Properties predicted by machine learning for materials that may not exist

When amorphous La62As38 oxynitride with 13% N is calculated with ML-r²SCAN (remark: a learned potential made the glass), the formation energy is -2.81 eV/atom.

We ran ML-r²SCAN+D3 on amorphous Sb7Ga5Se72Te16 (remark: a learned potential made the glass) and found that its formation energy is -0.02 eV/atom.

We ran ML-r²SCAN+D3 on amorphous As63Ga25Se12 (remark: a learned potential made the glass) and found that its formation energy is -0.24 eV/atom.

We ran ML-r²SCAN on amorphous Si54Ta30Y16 oxide (remark: a learned potential made the glass) and found that its formation energy is -3.06 eV/atom.

When amorphous Si0.73Al0.23Y0.04O1.7N0.11 is calculated with ML-r²SCAN (remark: a learned potential made the glass), the formation energy is -2.84 eV/atom.

When amorphous SiO2-Ta2O5 (molar ratio 91.9:8.1) is calculated with ML-r²SCAN (remark: a learned potential made the glass), the formation energy is -2.93 eV/atom.

We ran ML-r²SCAN+D3 on amorphous Ga57As43 (remark: a learned potential made the glass) and found that its formation energy is -0.41 eV/atom.

We ran ML-r²SCAN on amorphous SiO2-Sc2O3 (molar ratio 89.5:10.5) (remark: a learned potential made the glass) and found that its formation energy is -3.03 eV/atom.

We ran ML-r²SCAN on amorphous Al0.51Si0.38Sc0.11O1.03N0.44 (remark: a learned potential made the glass) and found that its formation energy is -2.48 eV/atom.

When amorphous As65S22Ge8Ga5 is calculated with ML-r²SCAN+D3 (remark: a learned potential made the glass), the formation energy is -0.04 eV/atom.

We ran ML-r²SCAN on amorphous SiO2-Sc2O3-SrO (molar ratio 74.9:17:8.2) (remark: a learned potential made the glass) and found that its formation energy is -3.16 eV/atom.

When amorphous Ge62Ga13Se16Te9 is calculated with ML-r²SCAN+D3 (remark: a learned potential made the glass), the formation energy is -0.12 eV/atom.

We ran ML-r²SCAN+D3 on amorphous S28Si34Se19Te19 (remark: a learned potential made the glass) and found that its formation energy is -0.35 eV/atom.

We ran ML-r²SCAN+D3 on amorphous Se31Te28Ge25Ga16 (remark: a learned potential made the glass) and found that its formation energy is -0.21 eV/atom.

When amorphous Ti59Si41 oxide is calculated with ML-r²SCAN (remark: a learned potential made the glass), the formation energy is -2.93 eV/atom.

When amorphous Mg0.78Si0.22O0.67N0.36 is calculated with ML-r²SCAN (remark: a learned potential made the glass), the formation energy is -2.14 eV/atom.